amorphous Si–B–Li–O (18 at.% Si, 14.1 at.% B, 7.1 at.% Li and 60.8 at.% O)
functional: ML-r2SCAN+rVV10
remark: a learned potential made the glass
density ρ: 2.14 g/cc

amorphous B64Mg36 oxynitride with 21% N
functional: ML-r2SCAN+rVV10
remark: a learned potential made the glass
density ρ: 2.41 g/cc

amorphous In42Li37Co21 oxide
functional: ML-r2SCAN+rVV10
remark: a learned potential made the glass
density ρ: 5.44 g/cc

amorphous SnGeAsTe (atomic ratio Sn:Ge:As:Te = 14:20:29:37)
functional: ML-r2SCAN+rVV10
remark: a learned potential made the glass
density ρ: 5.53 g/cc

amorphous Hf–Y–O–N (31.2 at.% Hf, 8.3 at.% Y, 32.1 at.% O and 28.5 at.% N)
functional: ML-r2SCAN+rVV10
remark: a learned potential made the glass
density ρ: 8.97 g/cc

amorphous Se44Ba25Si20Te11 oxide
functional: ML-r2SCAN+rVV10
remark: a learned potential made the glass
density ρ: 4.41 g/cc

amorphous Si–Nb–Ta–Zr–O (12.2 at.% Si, 11.9 at.% Nb, 5.2 at.% Ta, 1.2 at.% Zr and 69.5 at.% O)
functional: ML-r2SCAN+rVV10
remark: a learned potential made the glass
density ρ: 3.96 g/cc

amorphous Al–Sc–P–O (17.9 at.% Al, 12.7 at.% Sc, 6.7 at.% P and 62.7 at.% O)
functional: ML-r2SCAN+rVV10
remark: a learned potential made the glass
density ρ: 3.21 g/cc